# A fitted model's guesses for possibly hypothetical materials (not calculations)

When Ta2Se9 (P-1) is calculated with ML-r2SCAN+rVV10 (remark: without LO-TO splitting), the maximum zone-center phonon frequency (no LO-TO splitting) is 314 cm-1.